Estimates from a network trained on simulations

compound & symmetry & theory & remark & result \\
\hline
hexagonal YGa2(10-11)/hexagonal BeO(10-10) stack & - & ML-r²SCAN+rVV10 with HSE06 band edges & this method failed a lab check & p-SBH 4.97 eV \\
VNi5Zn4 & #162 & ML-DFT-r2SCAN & - & atomisation energy per atom 3.60 eV/atom \\